Estimates from a network trained on simulations for materials that may not exist.

Calculations on a-SiO2/(Bi,Tc)Ox/a-HfO2 (Bi:Tc = 75:25 in the interlayer) with ML-r²SCAN (remark: a learned potential made the glass; this method failed a lab check; the HfO2 is largely crystalline) yield a threshold-voltage change (ΔVTH) of -0.555 V. Calculations on a (111)-oriented surface of CaTi2O5 [Pbam] with ML-r²SCAN yield an ionization potential of 6.42 eV. Calculations on a LaCu2 contact to c-BN(001) with ML-r²SCAN yield an energy per unit interface area of 3.18 J/m^2. Calculations on V(110) on In2O3(110) (bixbyite structure) with ML-r2SCAN+rVV10 with HSE06 band edges yield a Schottky barrier height for electrons of -0.62 eV. Calculations on LiY5Mo2O12 [Cm] with ML-r2SCAN+U and HSE06 yield a static dielectric constant of 16.2. With ML-HSEsol, we obtain for Y2NiP2 [P63/mmc] a predicted band gap of 0.00 eV. With ML-r²SCAN, we obtain for Al28Pr3SbO48 [Pmmm] a compression modulus of 204 GPa. With ML-r2SCAN+rVV10 with HSE06 band edges, we obtain for a tin-on-silver antisite (Sn_Ag) in Ag2SnTe2S [Cmc21] (at the allowed chemical potentials that minimize its formation energy) (remark: further charges may be stable) a defect formation energy at mid-gap of 0.88 eV. Calculations on a (010)-oriented surface of Li2ZnSiS4 [Pc] (from the bulk band edges) with ML-r²SCAN yield an ionization potential of 6.56 eV. Calculations on SrUMnO5 [P-1] with ML-r²SCAN yield a hole effective mass of 3.3 m0. Calculations on a (001)-oriented surface of AgBi2S3Cl [P21/m] with ML-r2SCAN+D4 yield a surface energy σ of 0.30 J/m^2. With ML-r²SCAN, we obtain for AuIn2GaO4 [I222] a formation energy of -1.43 eV/atom.